# Neural-network predictions for materials that may not exist (not first-principles results)

amorphous Ca₂Sc₂O₅ on a Si substrate by ML-r2SCAN with hybrid band edges (remark: a learned potential made the glass; this method failed a lab check) -> electron barrier 1.57 eV
amorphous Si₀.₈Tm₀.₂O₁.₉ on an InGaAs₂ substrate by ML-r2SCAN with hybrid band edges (remark: a learned potential made the glass; this method failed a lab check; 4f levels left out) -> electron barrier 4.21 eV
amorphous Lu₀.₉Al₀.₁O₁.₅ on a GaN substrate by ML-r2SCAN with hybrid band edges (remark: a learned potential made the glass; this method failed a lab check) -> electron barrier 1.44 eV
amorphous Zr₀.₆Y₀.₄O₁.₈ on a Ge substrate by ML-r2SCAN with hybrid band edges (remark: a learned potential made the glass; this method failed a lab check) -> electron barrier 2.39 eV